# Learned estimates of DFT results for known or invented materials (not first-principles results)

With ML-PBEsol+U, we obtain for La2HRhO6 [P1] an ε∞ of 7.85.

Calculations on V₃ZrMg₂Si₄O₁₈ [C2/m] with ML-r2SCAN+U and HSE06 yield an ε∞ of 3.70.

Calculations on MgP₃O₉ [Cc] with ML-r2SCAN yield an ion-clamped dielectric constant (r²SCAN) of 3.84.

Calculations on LaYZn2In2N6 [P-1] with ML-r2SCAN and r2SCAN+rVV10 yield an ε∞ of 7.82.

Calculations on RbSrPO4 [Pnma] with ML-HSE06 yield an ε∞ of 2.61.

Calculations on HfSbO₄ [C2/c] with ML-HSE06 yield an ε∞ of 4.81.

With ML-HSE06, we obtain for Y₃La₅Sr₂N₄O₂₄ [Pa-3] an ε∞ of 3.46.

Calculations on CuBa₂O₂F₂ [I4/mmm] with ML-r2SCAN and HSE06 yield an ε∞ of 3.61.

Calculations on Zn₈Ge₆As₉P₁₁ [Imm2] with ML-r2SCAN and r2SCAN+rVV10 yield an ε∞ of 12.1.

With ML-r2SCAN, we obtain for Fe₃GaY₄O₁₂ [P1] an ε∞ of 5.17.

With ML-r2SCAN+U and HSE06, we obtain for CsCaF3 [C2/m] an ε∞ of 2.11.

Calculations on Cd₂Sb₂O₇ [C2/m] with ML-HSE06 yield an ε∞ of 3.61.

With ML-HSE06, we obtain for YTeO₃F [P2₁/c] an ε∞ of 3.50.

Calculations on C2H5O3Re [P21/c] with ML-r2SCAN yield an ε∞ of 2.83.

Calculations on TlK₆F₁₂ [R-3] with ML-r2SCAN yield an ε∞ of 2.18.

Calculations on ZnNaBr₃ [R-3] with ML-HSE06 yield an ε∞ of 3.31.

Calculations on WLuO₄ [Cmmm] with ML-r2SCAN+U and HSE06 yield an ε∞ of 4.76.

With ML-r2SCAN, we obtain for BiAlB₂O₆ [R-3c] an ion-clamped dielectric constant (r²SCAN) of 3.91.

Calculations on SnNpLi₂TeSe₃ [P2/m] with ML-r2SCAN and PBEsol+U yield an ε∞ of 12.5.

Calculations on Ga₂Fr₃F₉ [P6₃/mmc] with ML-HSE06 yield an ε∞ of 2.23.

With ML-HSE06, we obtain for Bi₃Te₄O₁₀I₅ [C2/m] an ε∞ of 6.04.

Calculations on Hf₂Li₂S₅ [Pmm2] with ML-r2SCAN yield an ion-clamped dielectric constant (r²SCAN) of 6.49.

With ML-HSE06, on the structure from r2SCAN+rVV10, we obtain for PbO [Pbcm] an ion-clamped dielectric constant from the HSE06 hybrid functional of 6.00.

Calculations on K2Ti3O8 [P4bm] with ML-HSE06, on the structure from r2SCAN+U yield an ε∞ of 3.14.